Machine-learning estimates, not calculations

## fcc Cu(111)/trigonal Co2AlSi2(0001)
ML-r2SCAN+rVV10 results
work of interfacial separation: 3.09 J/m²

## cubic HoTe(100)/4H SiC(10-10)
ML-r2SCAN+rVV10 results
remark: this method failed a lab check: work of separation
work of interfacial separation: 1.96 J/m²

## Im-3m Mo(110) on Pm-3n V3Ge(110)
ML-r2SCAN+rVV10 results
work of interfacial separation: 5.4 J/m²

## rhombohedral SbI3(0001)/cubic Rb2TeCl6(111)
ML-r2SCAN+rVV10 results
work of interfacial separation: 0.22 J/m²

## D03 Fe3Si(111)/cubic GeTe(110)
ML-r2SCAN+rVV10 results
remark: this method failed a lab check: work of separation
work of interfacial separation: 1.93 J/m²

## P-3m1 Sc2C(01-11) on Pm-3m TiIr3(100)
ML-r2SCAN+rVV10 results
work of interfacial separation: 4.23 J/m²

## L12 NbRh3(111)/monoclinic NbTe2(20-1)
ML-r2SCAN+rVV10 results
work of interfacial separation: 2.03 J/m²

## orthorhombic ScAlN2(010) [wurtzite (10-10)]/rhombohedral BaSnF6(11-20)
ML-r2SCAN+rVV10 results
work of interfacial separation: 1.71 J/m²

## F-43m AlSb(100) on I4/mcm Ba3TiS5(001)
ML-r2SCAN+rVV10 results
work of interfacial separation: 1.3 J/m²

## orthorhombic perovskite NdRhO3(100)/cubic Cu3VS4(110)
ML-r2SCAN+rVV10 results
work of interfacial separation: 1.37 J/m²

## P6/mmm SrAg5(0001) on I4/mcm TiSb2(110)
ML-r2SCAN+rVV10 results
work of interfacial separation: 1.92 J/m²

## P-6m2 LiPd(10-10) on R-3c Zr3O(10-11)
ML-r2SCAN+rVV10 results
work of interfacial separation: 3.14 J/m²

## Ba(110) coating on KBr(001) (rock salt type)
ML-r2SCAN+rVV10 results
remark: this method failed a lab check: a work of adhesion's change between two substrates
work of separation (WoS): 0.24 J/m²

## CuAu(101) coating on V-ended SrVO3(001) (cubic perovskite type)
ML-r2SCAN+rVV10 results
remark: this method has passed no lab check, and failed one on pairs that react
work of separation (WoS): 1.16 J/m²

## α-Ti3AlC2(0001)/trigonal Mg3Sb2(0001)
ML-r2SCAN+rVV10 results
remark: this method failed a lab check: work of separation
work of interfacial separation: 2.21 J/m²

## Zr(0001) coating on MoC(10−10) (tungsten carbide type)
ML-r2SCAN+rVV10 results
remark: this method has passed no lab check, and failed one on pairs that react
work of separation (WoS): 5.68 J/m²

## tetragonal Ba2SnO4(001)/spinel ZnRh2O4(100)
ML-r2SCAN+rVV10 results
work of interfacial separation: 1.7 J/m²

## I-42d CuBS2(101) on P2/c MgWO4(110)
ML-r2SCAN+rVV10 results
work of interfacial separation: 0.66 J/m²

## monoclinic TaAs2(20-1)/β-Mn-type Mo3Al2C(100)
ML-r2SCAN+rVV10 results
work of interfacial separation: 2.87 J/m²

## P42/mnm RuO2(110) on I41/amd YSi2(001)
ML-r2SCAN+rVV10 results
work of interfacial separation: 3.15 J/m²

## Pm-3m PaIr3(110) on P63/mmc LaSeF(10-12)
ML-r2SCAN+rVV10 results
remark: this method failed a lab check: work of separation
work of interfacial separation: 2.21 J/m²

## hexagonal NbB2(10-11)/rhombohedral NdAlO3(11-20)
ML-r2SCAN+rVV10 results
remark: this method failed a lab check: work of separation
work of interfacial separation: 1.51 J/m²

## hexagonal PdTe(10-11)/cubic AgBr(111)
ML-r2SCAN+rVV10 results
remark: this method failed a lab check: work of separation
work of interfacial separation: 0.77 J/m²

## cubic FeCo(110)/orthorhombic CoAsS(010)
ML-r2SCAN+rVV10 results
remark: this method failed a lab check: work of separation
work of interfacial separation: 2.45 J/m²

## Au(111) coating on Al-ended Ti2AlC(0001) (211 MAX type)
ML-r2SCAN+rVV10 results
remark: this method has passed no lab check, and failed one on pairs that react
work of separation (WoS): 3.05 J/m²

## Pt(111) coating on TiSi2(111) (C49 structure)
ML-r2SCAN+rVV10 results
remark: this method has passed no lab check, and failed one on pairs that react
work of separation (WoS): 4.24 J/m²

## Fd-3m ZnRh2O4(100) on I-4 ZnAl2Te4(100)
ML-r2SCAN+rVV10 results
work of interfacial separation: 1.68 J/m²

## tetragonal Sn(110)/rhombohedral Bi(01-12)
ML-r2SCAN+rVV10 results
work of interfacial separation: 0.8 J/m²

## P63/mmc Nb2GaC(0001) on Fm-3m SnTe(111)
ML-r2SCAN+rVV10 results
remark: this method failed a lab check: work of separation
work of interfacial separation: 2.92 J/m²

## A15 Nb3Au(110)/monoclinic Ag2ZnSiO4(010)
ML-r2SCAN+rVV10 results
remark: this method failed a lab check: work of separation
work of interfacial separation: 2.99 J/m²

## C11b TaNi2(001)/cubic LaCd(110)
ML-r2SCAN+rVV10 results
work of interfacial separation: 3.19 J/m²

## orthorhombic LaScO3(100)/hexagonal MoSe2(0001)
ML-r2SCAN+rVV10 results
work of interfacial separation: 0.45 J/m²